Within ML-DFT (r2SCAN), ScMgCo [Cmcm] is found to have a ħω_p of 3.48 eV.
Within ML-HSE06+SOC, In0.125Ga0.875As/Al0.375Ga0.625As0.25P0.75 on GaAs(001) (remark: this method failed a lab check) is found to have an Ec(second layer) - Ec(first layer) of 0.20 eV.
V_O^0 in CaW2O7 [Cmc2_1] (O-rich conditions) was studied in ML-r²SCAN+rVV10, where its formation energy equals 3.75 eV.
Within ML-r²SCAN+rVV10 with HSE06 band edges, the C2/m PaOBr3(001)/P2_1/c HfO2(10-1) interface is found to have an Ev(film) - Ev(substrate) of -0.33 eV.
Within ML-r²SCAN with HSE06 band edges, ScPd/Si(001), with Pd segregation (remark: this method failed a lab check) is found to have an electron Schottky barrier of 0.30 eV.
Within ML-r²SCAN+U, CrTaF5 [P21/c] is found to have a modulus of rigidity of 16.9 GPa.
Within ML-r²SCAN with HSE06's shift, amorphous Zr81Hf10C9 oxide (remark: a learned potential made the glass; this method failed a lab check) is found to have a predicted Eg (Tauc) of 5.00 eV.
A dilute Mg solute in Cu [I41/amd] was studied in ML-DFT (r2SCAN), where its E_sol relative to the pure solute element equals 0.02 eV.
Sr3PbNiO6 [R-3c] was studied in ML-r²SCAN+U and HSE06, where its clamped-ion dielectric permittivity ε(∞) equals 4.10.
amorphous Ag31Ge5Te64 was studied in ML-r²SCAN with HSE06's shift (remark: a learned potential made the glass; this method failed a lab check), where its predicted Eg (Tauc) equals 0.42 eV.
Within ML-r²SCAN+rVV10, amorphous Si93Mo7 oxide (remark: a learned potential made the glass) is found to have a density (d) of 2.41 g/cm3.
Within ML-DFT (r2SCAN), Cs2Rb4Be3F12 [C2/c] is found to have a mh* of 30.0 m_e.
Within ML-DFT (r2SCAN), TaC/InGaAs2(001) is found to have an interfacial energy of 1.28 J m⁻².
a-S51Se30Ge19 was studied in ML-r²SCAN+D3 (remark: a learned potential made the glass), where its formation energy per atom (ΔEf) equals -0.11 eV/atom.
Within ML-DFT (r2SCAN), Cu2IrSb [F-43m] is found to have a bulk modulus B0 of 169 GPa.
RePt [R-3m] was studied in ML-DFT (r2SCAN), where its bulk modulus B0 equals 328 GPa.
NaPa(CO3)2 [Pmc2_1] was studied in ML-r²SCAN+U, where its electron effective mass equals 17.3 m_e.
CoMnSi4 [P4/mmm] was studied in ML-DFT (r2SCAN), where its predicted bandgap energy equals 0.00 eV.
Mg8Al4SiSn2C12 [I-42m] was studied in ML-DFT (r2SCAN), where its ε(0) equals 21.0.
Within ML-r²SCAN+rVV10 with HSE06 band edges, the I-42d CdSnP2(110)/Fm-3m NiO(100) interface is found to have an Ev(film) - Ev(substrate) of 0.76 eV.
AgSnSe(PSe4) [Pna2_1] was studied in ML-DFT (r2SCAN), where its electron effective mass equals 0.52 m_e.
BiYO3 [R3c] was studied in ML-hybrid DFT (HSE06), where its ε(0) equals 23.1.
P on Si's site in Zn2SiO4 [I-42d] was studied in ML-hybrid DFT (HSE06) (remark: further charges may be stable), where its donor level (+/0) above Ev equals 4.81 eV.
EuTmCuS3 [Cmcm] was studied in ML-optB86b-vdW (remark: 4f levels left out), where its predicted bandgap energy equals 0.00 eV.